Surrogate-model predictions

estimated HSE06 predicts that a defect pair of a B interstitial and substitutional Zn on the B site in c-boron arsenide has a complex binding energy ((Zn_B-B_i)^0 from Zn_B^-1 + B_i^+1, positive if bound) of 1.02 eV.
ML-predicted HSE06 gives a defect pair of substitutional Y on the Al site and substitutional In on the Al site in wurtzite aluminum nitride (remark: shallow levels aren't counted) a (+1/0) CTL above the VBM of 0.13 eV.
ML-HSE06 predicts that diffusion of interstitial Sn in bulk 2H-tungsten diselenide (q=0) has a migration barrier of 1.22 eV.
surrogate HSE06 predicts that a defect pair of Co at an interstitial site and substitutional Mg on the Al site in sapphire (alumina) (remark: shallow levels aren't counted) has a (-1/-2) CTL above the VBM of 7.59 eV.
ML-estimated HSE06 gives Mo on Zn's site next to interstitial O in wurtzite ZnO (P63mc) a complex binding energy ((Mo_Zn-O_i)^+3 from Mo_Zn^+3 + O_i^0, positive if bound) of 0.17 eV.
ML-predicted HSE06 predicts that a defect pair of substitutional Zn on the Hf site and substitutional Mg on the Si site in hafnon (hafnium silicate) has a complex binding energy (p-type limit, E_F = E_v, positive if bound) of 0.83 eV.
ML-predicted HSE06 gives a defect pair of substitutional Te on the O site and substitutional Re on the Hf site in monoclinic hafnium oxide a complex binding energy ((Re_Hf-Te_O)^-3 from Re_Hf^-2 + Te_O^-1, positive if bound) of 1.59 eV.
ML-estimated HSE06 predicts that Cd on In's site next to N on O's site in bixbyite In2O3 (Ia-3) has a complex binding energy (n-type limit, E_F = E_c, positive if bound) of -0.56 eV.
surrogate r²SCAN predicts that diffusion of the Lu_Ca-Vac_Ca complex in fluorite-type calcium fluoride (q=-1) has a migration barrier of 2.96 eV.
ML-predicted r²SCAN predicts that diffusion of interstitial Te in rhombohedral yttrium oxyfluoride (q=+2) has a migration barrier of 1.75 eV.
surrogate r²SCAN predicts that Zn migration by the vacancy mechanism in ZrO2 (P21/c) (monoclinic, on Zr's site, paired with a vacancy of Zr, charge -6) has a migration barrier of 2.08 eV.
estimated HSE06 predicts that a defect pair of O at an interstitial site and O at an interstitial site in diamond-cubic germanium (Fd-3m, no. 227) has a complex binding energy (p-type limit, E_F = E_v, positive if bound) of 0.6 eV.
surrogate r²SCAN predicts that In migration by the vacancy mechanism in SiC (P63mc) (4H, on C's site, paired with a vacancy of C, charge 0) has a migration barrier of 6 eV.
surrogate HSE06 predicts that a defect pair of Cu at an interstitial site and substitutional Sc on the Ga site in beta-gallium oxide (remark: shallow levels aren't counted) has a (+2/+1) CTL above the VBM of 1.86 eV.
ML-predicted HSE06 predicts that a defect pair of substitutional W on the In site and substitutional Be on the Ga site in IGZO (P2/m, no. 10) (an ordered alloy) has a complex binding energy ((Be_Ga-W_In)^+2 from Be_Ga^-1 + W_In^+3, positive if bound) of 1.05 eV.
estimated r²SCAN gives diffusion of the Fe_Ge-Vac_Ge complex in rutile germanium dioxide (q=-3) a migration barrier of 2.9 eV.
estimated HSE06 gives a defect pair of substitutional Fe on the W site and substitutional Ba on the W site in 2H-tungsten disulfide (P63/mmc, no. 194) (remark: shallow levels aren't counted) a (0/-1) CTL above the VBM of 0.59 eV.
surrogate HSE06 predicts that diffusion of interstitial Sn in garnet YAG (q=+2) has a migration barrier of 1.13 eV.
ML-r²SCAN predicts that Sr migration by the vacancy mechanism in NiSi (Pnma) (orthorhombic, on Ni's site, paired with a vacancy of Ni) has a migration barrier of 2.62 eV.
ML-predicted HSE06 gives diffusion of interstitial Sr in hexagonal lanthanum oxide (q=+2) a migration barrier of 1.36 eV.
estimated r²SCAN predicts that Nb migration by the vacancy mechanism in GaSb (F-43m) (zinc-blende, on Ga's site, paired with a vacancy of Ga, charge +1) has a migration barrier of 1.78 eV.
surrogate HSE06 predicts that Mn on Ga's site next to Sr on Ga's site in wurtzite GaN (P63mc) (remark: shallow levels aren't counted) has a (+1/0) CTL above the VBM of 0.85 eV.
estimated HSE06 predicts that Ge migration by the interstitial mechanism in ZnSe (F-43m) (zinc-blende, charge 0) has a migration barrier of 0.61 eV.
ML-predicted HSE06 predicts that a defect pair of N at an interstitial site and substitutional F on the O site in magnesium oxide (Fm-3m, no. 225) (remark: shallow levels aren't counted) has a (+1/0) CTL below the CBM of 4.21 eV.
ML-HSE06 gives diffusion of interstitial Co in bixbyite yttrium oxide (q=0) a migration barrier of 0.93 eV.
surrogate HSE06 predicts that Se on Si's site next to interstitial Fe in diamond cubic Si (Fd-3m) has a complex binding energy ((Se_Si-Fe_i)^+1 from Se_Si^+1 + Fe_i^0, positive if bound) of 0.43 eV.
estimated HSE06 gives Ba migration by the vacancy mechanism in TiO2 (I41/amd) (anatase, on Ti's site, paired with a vacancy of Ti, charge -6) a migration barrier of 2.27 eV.
ML-estimated HSE06 predicts that a defect pair of substitutional Ge on the Zr site and substitutional Be on the Zr site in zircon (ZrSiO4) has a complex binding energy ((Be_Zr-Ge_Zr)^-4 from Be_Zr^-2 + Ge_Zr^-2, positive if bound) of -0.66 eV.
ML-predicted HSE06 predicts that C on In's site next to interstitial Cr in zinc-blende InP (F-43m) has a complex binding energy ((C_In-Cr_i)^0 from C_In^+1 + Cr_i^0 + e⁻, positive if bound) of 1.21 eV.
ML-predicted HSE06 predicts that a defect pair of a Si vacancy defect and substitutional Sn on the Si site in alpha-quartz silica (P3221, no. 154) (remark: shallow levels aren't counted) has a (-2/-4) CTL above the VBM of 5.72 eV.
ML-predicted HSE06 predicts that a defect pair of Li at an interstitial site and a N vacancy defect in β-silicon nitride (P63/m, no. 176) (remark: shallow levels aren't counted) has a (0/-1) CTL above the VBM of 3.89 eV.
estimated HSE06 gives a defect pair of a Mo vacancy defect and substitutional Ga on the Mo site in 2H-molybdenum disulfide (P63/mmc, no. 194) (remark: shallow levels aren't counted) a (0/-1) CTL below the CBM of 1.15 eV.